ML-r2SCAN+rVV10 on a learned potential's paths gives antimony vacancy hopping in Sb2U in No. 164 (path: the easiest) a migration barrier of 0.49 eV.
an ML model of a dielectric-dependent hybrid + SOC predicts that a NaNbO3/Y0.5Bi0.5GaO3 heterostructure (substrate: Ba0.5Ca0.5SnO3(001)) (remark: this method failed a lab check) has a hole barrier from the first layer into the second of -0.61 eV.
ML-r²SCAN gives an ErPt3/InGaP2(001) Schottky junction an interface energy of 0.12 J/m².
ML-r²SCAN gives the a-SiO2/a-HfO2 interface with Eu–Nb oxide interlayer (cation ratio 75:25) (remark: a learned potential made the glass; this method failed a lab check; the HfO2 is largely crystalline) a threshold shift of -0.315 V.